{"compound": "GaTaZr4", "space_group": "No. 97", "method": "ML-DFT-r2SCAN", "resistivity ρ at 300 K [μΩ-cm]": 81}
{"compound": "As4CrTa3Zr4", "space_group": "No. 6", "method": "ML-DFT-PBEsol", "rigidity modulus [GPa]": 90}
{"compound": "AsH5NO6V", "space_group": "No. 29", "method": "ML-r²SCAN+rVV10", "effective mass of electrons [m0]": 5}
{"compound": "(110) AgScZn2 surface", "space_group": "No. 216", "method": "ML-DFT-r2SCAN", "specific surface energy [J/m2]": 1.3}
{"compound": "In3SiTe4", "space_group": "No. 166", "method": "ML-DFT-r2SCAN", "resistivity ρ at 300 K [μΩ-cm]": 86}
{"compound": "GePbSe2", "space_group": "No. 26", "method": "ML-rev-vdW-DF2", "ΔH_f [eV/atom]": -0.4}
{"compound": "VAu2/InGaAs2(001) interface", "method": "ML-DFT-r2SCAN", "interface energy [J/m2]": 0.7}
{"compound": "two-layer CaCl2O4", "method": "ML-r²SCAN+rVV10", "remark": "this method failed a lab check", "W_sep [J/m2]": 0.31}